BaO-terminated BaTiO$_3$(001) (cubic perovskite type) with a Tl(0001) overlayer by ML-r²SCAN+rVV10 with HSE06 band edges → electron barrier 1.47 eV
KBr(110) (rock salt type) with a Cu$_3$Au(111) overlayer by ML-r²SCAN+rVV10 with HSE06 band edges → electron barrier 2.47 eV
PbF$_2$(110) (fluorite type) with a CuZn(110) overlayer by ML-r²SCAN+rVV10 with HSE06 band edges → electron barrier 2.33 eV
YAlO$_3$(001) (orthorhombic perovskite type) with a Ni(111) overlayer by ML-r²SCAN+rVV10 with HSE06 band edges → electron barrier 3.55 eV
YTaO$_4$($\bar{1}$11) (M′-fergusonite type) with an Au(111) overlayer by ML-r²SCAN+rVV10 with HSE06 band edges → electron barrier 2.45 eV
ZrO2-terminated BaZrO$_3$(001) (cubic perovskite type) with a CuAu(101) overlayer by ML-r²SCAN+rVV10 with HSE06 band edges → electron barrier 2.00 eV
SnO$_2$(110) (rutile type) with a Nb(110) overlayer by ML-r²SCAN+rVV10 with HSE06 band edges → electron barrier -0.49 eV
Rh(001) on YAlO3(001) (orthorhombic perovskite structure) by ML-r²SCAN+rVV10 with HSE06 band edges → electron barrier 3.89 eV
Pt(001) on BaO-ended BaZrO3(001) (cubic perovskite structure) by ML-r²SCAN+rVV10 with HSE06 band edges → electron barrier 2.09 eV
AgMg(110) on C(111) (diamond structure) by ML-r²SCAN+rVV10 with HSE06 band edges → electron barrier 3.78 eV
BP(110) (zinc blende type) with an Ir(001) overlayer by ML-r²SCAN+rVV10 with HSE06 band edges → electron barrier 1.48 eV
Ce(001) on Si-ended La2SiO5(010) (X1 oxyorthosilicate structure) by ML-r²SCAN+rVV10 with HSE06 band edges → electron barrier 1.25 eV
Ta(110) on SnO2(101) (rutile structure) by ML-r²SCAN+rVV10 with HSE06 band edges → electron barrier -0.31 eV
HfO$_2$(101) (tetragonal zirconia structure) with a Co(0001) overlayer by ML-r²SCAN+rVV10 with HSE06 band edges → electron barrier 2.47 eV
Si$_3$N$_4$(10$\bar{1}$0) (β-silicon nitride structure) with a Sn(100) overlayer by ML-r²SCAN+rVV10 with HSE06 band edges → electron barrier 3.48 eV
NaTaO$_3$(120) (orthorhombic perovskite type) with a Pb(001) overlayer by ML-r²SCAN+rVV10 with HSE06 band edges → electron barrier -0.06 eV
LaAlO$_3$(10$\bar{1}$4) (rhombohedral perovskite type) with a CuAu(101) overlayer by ML-r²SCAN+rVV10 with HSE06 band edges → electron barrier 1.84 eV
NaTaO$_3$(010) (orthorhombic perovskite type) with a TiAl(101) overlayer by ML-r²SCAN+rVV10 with HSE06 band edges → electron barrier 0.02 eV
La$_2$SiO$_5$(100) (X1 oxyorthosilicate type) with an Ir(111) overlayer by ML-r²SCAN+rVV10 with HSE06 band edges → electron barrier 3.47 eV
HfO$_2$(101) (tetragonal zirconia structure) with a Fe(110) overlayer by ML-r²SCAN+rVV10 with HSE06 band edges → electron barrier 2.25 eV
YF$_3$(111) (β-YF3 type) with a Tl(0001) overlayer by ML-r²SCAN+rVV10 with HSE06 band edges → electron barrier 3.65 eV
Al$_2$O$_3$(01$\bar{1}$2) (corundum structure) with a Rh(111) overlayer by ML-r²SCAN+rVV10 with HSE06 band edges → electron barrier 4.49 eV
NiAl(110) on Y2Si2O7(110) (thortveitite structure) by ML-r²SCAN+rVV10 with HSE06 band edges → electron barrier 2.29 eV
Zn(0001) on MgF2(110) (rutile structure) by ML-r²SCAN+rVV10 with HSE06 band edges → electron barrier 2.41 eV